Machine-learning estimates, not calculations

crystal, space group, system, method, remark, result
diamond cubic silicon, -, complex of the chromium interstitial and platinum at a substitutional site, surrogate HSE06, -, binding energy (positive if they attract) (Pt_Si(0) + Cr_i(+1) → Pt_Si–Cr_i(+1)) 0.85 eV
4H-SiC, P63mc, N on C's site next to interstitial Na, estimated HSE06, -, binding energy (positive if they attract) (N_C(+1) + Na_i(+1) → N_C–Na_i(+2)) -0.52 eV
alpha-Al2O3, R-3c, "interstitial Na next to interstitial vanadium (V, which isn't a vacancy)", ML-estimated HSE06, shallow levels aren't counted, transition level above valence band (0/-1) 7.81 eV
wurtzite beryllium oxide, -, "interstitial antimony (Sb_i) diffusion, q = -1", estimated HSE06, -, migration barrier 1.33 eV
rutile tin dioxide, P42/mnm, complex of a substitutional titanium impurity at the tin site and a substitutional manganese impurity at the tin site, ML-HSE06, -, binding energy (positive if they attract) (Mn_Sn(+2) + Ti_Sn(+1) → Mn_Sn–Ti_Sn(+3)) -0.05 eV
alpha-quartz silica, -, complex of a substitutional phosphorus impurity at the oxygen site and a substitutional gallium impurity at the silicon site, ML-HSE06, -, binding energy (positive if they attract) (Fermi level at mid-gap) 1.08 eV
cubic yttrium oxide, Ia-3, complex of an oxygen vacancy defect and a substitutional zinc impurity at the yttrium site, estimated HSE06, -, binding energy (positive if they attract) (Zn_Y(0) + v_O(+2) → Zn_Y–v_O(+2)) 1.21 eV
wurtzite zinc oxide, -, complex of a substitutional sulfur impurity at the oxygen site and a substitutional niobium impurity at the zinc site, ML-HSE06, -, binding energy (positive if they attract) (Fermi level at the valence band's top) -0.27 eV
wurtzite GaN, P63mc, Fe on Ga's site next to K on Ga's site, ML-predicted HSE06, -, binding energy (positive if they attract) (Fermi level at the valence band's top) 0.42 eV